ML-r2SCAN+U predicts that tetragonal CaMgCrF$_{7}$ (I$\bar{4}$2m) has a bulk modulus of 83 GPa. ML-DFT (r2SCAN) predicts that orthorhombic Y$_{2}$RhIn$_{3}$ (Pmm2) has a bulk modulus of 76 GPa. ML-DFT (r2SCAN) gives V2CrRu (Fm-3m) a bulk modulus of 205 GPa. ML-DFT (r2SCAN) gives LaIn3S6 (P21/m) a bulk modulus of 70 GPa. ML-DFT (r2SCAN) gives ScAl3V2O9 (Pnma) a bulk modulus of 219 GPa. ML-DFT (r2SCAN) predicts that trigonal Ge$_{2}$Sb$_{2}$Te$_{2}$Se$_{3}$ (P3m1) has a bulk modulus of 25 GPa. ML-DFT (r2SCAN) gives LiThNSe (R-3m) a bulk modulus of 68 GPa. ML-r2SCAN+rVV10 gives orthorhombic Zr$_{2}$TiSe$_{2}$S$_{4}$ (Pmma) a bulk modulus of 38 GPa.